crystal; method; remark; result
film of MnTe(0001) [P63/mmc] on CuSiS2(101) [I-42d]; ML-r2SCAN+rVV10 with HSE06 band edges; -; valence band offset Ev(MnTe) − Ev(CuSiS2) 0.5 eV
film of YOF(0001) [R-3m] on B6P(10-11) [R-3m]; ML-r2SCAN+rVV10 with HSE06 band edges; -; valence band offset Ev(YOF) − Ev(B6P) -1.4 eV
Fm-3m LiH(100) on P21/c La2Si2O7(011); ML-r2SCAN+rVV10 with HSE06 band edges; -; valence band offset Ev(LiH) − Ev(La2Si2O7) 1.9 eV
film of NaInSe2(01-12) [R-3m] on SnO2(101) [P42/mnm]; ML-r2SCAN+rVV10 with HSE06 band edges; -; valence band offset Ev(NaInSe2) − Ev(SnO2) 1.8 eV
film of Rb2SnCl6(111) [Fm-3m] on HfO2(110) [Pca21]; ML-r2SCAN+rVV10 with HSE06 band edges; -; valence band offset Ev(Rb2SnCl6) − Ev(HfO2) -1.4 eV
film of La2Hf2O7(110) [Fd-3m] on SiC(100) [F-43m], coincidence cell 2; ML-r2SCAN+rVV10 with HSE06 band edges; -; valence band offset Ev(La2Hf2O7) − Ev(SiC) -2.1 eV
R-3m RbLuSe2(10-14) on R-3 MgPdF6(0001); ML-r2SCAN+rVV10 with HSE06 band edges; -; valence band offset Ev(RbLuSe2) − Ev(MgPdF6) 3.5 eV
film of ZnGeP2(100) [I-42d] on CaCO3(10-11) [R-3c]; ML-r2SCAN+rVV10 with HSE06 band edges; -; valence band offset Ev(ZnGeP2) − Ev(CaCO3) 3.0 eV
film of Sr2GeSe4(100) [Ama2] on Si(100) [Fd-3m], coincidence cell 4; ML-r2SCAN+rVV10 with HSE06 band edges; -; valence band offset Ev(Sr2GeSe4) − Ev(Si) -1.5 eV
film of PbF2(110) [Fm-3m] on BaMgF4(010) [Cmc21]; ML-r2SCAN+rVV10 with HSE06 band edges; -; valence band offset Ev(PbF2) − Ev(BaMgF4) 2.6 eV
film of YF3(111) [Pnma] on Ca4As2O(001) [I4/mmm], coincidence cell 2; ML-r2SCAN+rVV10 with HSE06 band edges; -; valence band offset Ev(YF3) − Ev(Ca4As2O) -6.7 eV
I4/mcm SrS2(112) on C2/m MnPS3(001); ML-r2SCAN+rVV10 with HSE06 band edges; -; valence band offset Ev(SrS2) − Ev(MnPS3) 2.2 eV
film of SnO(001) [P4/nmm] on Ge(100) [Fd-3m]; ML-r2SCAN+rVV10 with HSE06 band edges; -; valence band offset Ev(SnO) − Ev(Ge) -0.3 eV
P-3m1 CaMg2As2(0001) on Fdd2 Ba3P4(110); ML-r2SCAN+rVV10 with HSE06 band edges; -; valence band offset Ev(CaMg2As2) − Ev(Ba3P4) 0.1 eV
film of DyCl3(021) [Cmcm] on Te(10-10) [P3121]; ML-r2SCAN+rVV10 with HSE06 band edges; 4f levels left out; valence band offset Ev(DyCl3) − Ev(Te) -3.7 eV
film of Ba3In2O6(001) [I4/mmm] on AgGaTe2(110) [I-42d]; ML-r2SCAN+rVV10 with HSE06 band edges; -; valence band offset Ev(Ba3In2O6) − Ev(AgGaTe2) -1.7 eV
film of AlF3(11-20) [R-3c] on PtF4(100) [Fdd2], coincidence cell 3; ML-r2SCAN+rVV10 with HSE06 band edges; -; valence band offset Ev(AlF3) − Ev(PtF4) -2.8 eV
F-43m GaN(111)B on Pmn21 AgZn2GaS4(110), fit 2; ML-r2SCAN+rVV10 with HSE06 band edges; -; valence band offset Ev(GaN) − Ev(AgZn2GaS4) -0.2 eV
film of RbN3(001) [I4/mcm] on Ga2O3(100) [C2/m], coincidence cell 2; ML-r2SCAN+rVV10 with HSE06 band edges; -; valence band offset Ev(RbN3) − Ev(Ga2O3) 0.9 eV
film of SrAgP(0001) [P63/mmc] on Bi2Te3(0001) [R-3m]; ML-r2SCAN+rVV10 with HSE06 band edges; -; valence band offset Ev(SrAgP) − Ev(Bi2Te3) 1.3 eV
film of Ca2Pt3O8(0001) [R-3m] on HfZrO4(101) [P-1] [baddeleyite (-101)]; ML-r2SCAN+rVV10 with HSE06 band edges; -; valence band offset Ev(Ca2Pt3O8) − Ev(HfZrO4) 1.2 eV
I-4 ZnIn2Se4(001) on Pn-3m SiC2N4(110), fit 2; ML-r2SCAN+rVV10 with HSE06 band edges; -; valence band offset Ev(ZnIn2Se4) − Ev(SiC2N4) 1.5 eV
film of CuAlS2(110) [I-42d] on Sn(100) [Fd-3m], coincidence cell 3; ML-r2SCAN+rVV10 with HSE06 band edges; -; valence band offset Ev(CuAlS2) − Ev(Sn) -1.4 eV
film of AlInAs2(112) [P-4m2] [zincblende (110)] on LaSF(001) [P4/nmm]; ML-r2SCAN+rVV10 with HSE06 band edges; -; valence band offset Ev(AlInAs2) − Ev(LaSF) 2.1 eV
film of LiCl(100) [Fm-3m] on BaTiO3(110) [P4mm], coincidence cell 2; ML-r2SCAN+rVV10 with HSE06 band edges; -; valence band offset Ev(LiCl) − Ev(BaTiO3) -0.3 eV
P-31m BaSb2O6(10-12) on P-3m1 BaMg2Bi2(0001); ML-r2SCAN+rVV10 with HSE06 band edges; -; valence band offset Ev(BaSb2O6) − Ev(BaMg2Bi2) -4.5 eV
film of ScPtSb(110) [F-43m] on Sc2O3(100) [Ia-3]; ML-r2SCAN+rVV10 with HSE06 band edges; -; valence band offset Ev(ScPtSb) − Ev(Sc2O3) 4.2 eV
film of CaF2(110) [Fm-3m] on CaSnO3(100) [Pnma]; ML-r2SCAN+rVV10 with HSE06 band edges; -; valence band offset Ev(CaF2) − Ev(CaSnO3) -2.3 eV
film of GaSb(110) [F-43m] on MoSe2(0001) [P63/mmc]; ML-r2SCAN+rVV10 with HSE06 band edges; -; valence band offset Ev(GaSb) − Ev(MoSe2) 0.7 eV
film of As2Te3(001) [C2/m] on GaAs(110) [F-43m]; ML-r2SCAN+rVV10 with HSE06 band edges; -; valence band offset Ev(As2Te3) − Ev(GaAs) 0.1 eV
film of RuAs2(101) [Pnnm] on Ga2O3(100) [C2/m]; ML-r2SCAN+rVV10 with HSE06 band edges; -; valence band offset Ev(RuAs2) − Ev(Ga2O3) 3.3 eV
Pnma GaO2H(100) on P-4m2 InGaAs2(100) [zincblende (110)]; ML-r2SCAN+rVV10 with HSE06 band edges; -; valence band offset Ev(GaO2H) − Ev(InGaAs2) -3.8 eV